Rough figures, taken from calculations and perturbed at random

According to approximate hybrid DFT (HSE06), the Ti_Ga-Hf_Ga complex in beta-gallium(III) oxide has a binding energy (positive if they attract) (Hf_Ga(+1) + Ti_Ga(0) → Hf_Ga–Ti_Ga(+1)) of -0.09 eV. At the approximate DFT (r2SCAN) level, vacancy-mediated gallium diffusion on the tungsten sublattice in bcc tungsten shows a migration barrier (in all three dimensions) of 2.49 eV. At the approximate hybrid DFT (HSE06) level, the Si_Ga-Cd_Ga complex in zinc-blende gallium phosphide shows a binding energy (positive if they attract) (Cd_Ga(-1) + Si_Ga(+1) → Cd_Ga–Si_Ga(0)) of 0.02 eV. According to approximate DFT (r2SCAN), interstitial germanium (Geᵢ) diffusion in fluorite-type calcium fluoride (q=0) has a migration barrier (in all three dimensions) of 0.79 eV. At the approximate DFT (r2SCAN) level, vacancy-mediated platinum diffusion on the ruthenium sublattice in hcp ruthenium shows a migration barrier (within the (0 0 1) plane) of 2.39 eV. At the approximate hybrid DFT (HSE06) level, the Ti_Si-S_C complex in 4H-silicon carbide shows a binding energy (positive if they attract) (Fermi level at the conduction band's bottom) of 1.86 eV. At the approximate hybrid DFT (HSE06) level, the Mg_Zr-Al_Zr complex in monoclinic zirconium dioxide shows a binding energy (positive if they attract) (Fermi level at the conduction band's bottom) of -0.16 eV. At the approximate hybrid DFT (HSE06) level, the point defect Al_Ti in rutile titanium dioxide (remark: sensitive to the host's soft mode) shows a transition level above valence band (+1/0) of 0.3 eV. At the approximate hybrid DFT (HSE06) level, B on Ga's site next to S on N's site in wurtzite GaN (P63mc) shows a binding energy (positive if they attract) (between neutral defects) of 1.07 eV. According to approximate DFT (r2SCAN), interstitial aluminum (Alᵢ) diffusion in cuprite copper(I) oxide (q=+3) (remark: r2SCAN's barrier changed by +0.39 eV from the smaller supercell to the larger, so it may not be converged in the cell's size; The lowest form's or the saddle's largest moves, in the smaller cell and then in HSE06, add up to over 0.8 Å, so HSE06's value is less sure) has a migration barrier (in all three dimensions) of 1.03 eV. At the approximate hybrid DFT (HSE06) level, the S_N-Ca_Al complex in wurtzite aluminum nitride (P6₃mc) shows a binding energy (positive if they attract) (Ca_Al(-1) + S_N(+1) → Ca_Al–S_N(0)) of 0.52 eV. At the approximate DFT (r2SCAN) level, Mg migration by the interstitial mechanism in AlAs (F-43m) (zinc-blende, charge +2) shows a migration barrier (in all three dimensions) of 1.36 eV.